Within ML-r2SCAN+rVV10, FeMgSe2 [#115] (for T = 300 K) is found to have a Wigner coherence term as a percentage of total κL of 0.7. Within ML-r2SCAN+rVV10, C8H16O5Hf [#15] is found to have a K of 16 GPa. infinite-layer BaCuO2 was studied in ML-PBEsol+U, where its highest polar longitudinal optical phonon frequency equals 519 cm⁻¹. CaCo2Sn2 [#12] was studied in ML-DFT-r2SCAN, where its figure of merit ρ0λ equals 28.0 ×10⁻¹⁶ Ω m².